Estimates, from a fitted model

The room-temperature ML-estimated nanoindentation hardness of B1 P3 Tb2 is 510 HV.
The room-temperature ML-estimated bulk modulus of Re1 Zn22 is 73 gigapascals.
The room-temperature ML-estimated work function of Fe0.68Ni0.32 is 4.53 electronvolts.
The room-temperature ML-estimated average atomic volume of Eu1 K1 Li1 Nb1 O5 [P4/nmm, No. 129] is 14.0 Å³.
The room-temperature ML-estimated highest phonon frequency of GdCr3(SbO3)4 is 812 cm^-1.
The room-temperature ML-estimated fundamental gap of B4 Se7 Sn1 is 2.04 eV.
The room-temperature ML-estimated elastic stiffness constant C11 of Na0.95Cl0.05N3 is 30 GPa.
The room-temperature ML-estimated characteristic Debye temperature of H4PCuBr3I2O4 is 168 K.